Surrogate-model predictions

{"formula": "orthorhombic BaPd (010)/rhombohedral AgScO2 (11-20)", "xc": "surrogate r²SCAN+rVV10", "remark": "this method failed a lab check: work of separation", "work of separation [J/m²]": 1.15}